Approximate values from a learned model for real and hypothetical materials (not calculations)

- Al0.625Ga0.375As/In0.8125Ga0.1875P on In0.3125Al0.6875As(110): ML-HSE06 + spin-orbit coupling (remark: this method failed a lab check) conduction band offset (second layer relative to the first layer) -0.42 eV
- C14H12CuN8S2 (C2/c): ML-HSE06 predicted energy band gap 3.10 eV